Formula & Space group & Method & Mean electron mass [electron masses] \\
\hline
Se4OP3F5 & P21/c & ML-r²SCAN & 2.72 \\
Ca4H8BrAsO2 & P212121 & ML-r2SCAN+rVV10 & 1.11 \\
La5Bi3Al8O24 & P21/c & ML-r²SCAN & 1.51 \\
Ga4Ni2Ag4Te5S5 & P-1 & ML-r²SCAN & 1.88 \\
CsK2RbCa2Cl8 & P-1 & ML-r2SCAN+rVV10 & 0.48 \\
AgMnAs2O7 & C2 & ML-r2SCAN+U & 1.65 \\
Ba4Ga6O12Te & I-43m & ML-r²SCAN & 0.34 \\
SrSO4 & P6422 & ML-r²SCAN & 0.55 \\
Sr6Zn6HfS14 & I4/mcm & ML-r²SCAN & 1.31 \\
NaAcOS & P4/nmm & ML-r²SCAN & 0.42 \\
Na2BeBr4 & P21/m & ML-r2SCAN+rVV10 & 0.34 \\
AlSI & R3m & ML-r2SCAN+rVV10 & 0.47 \\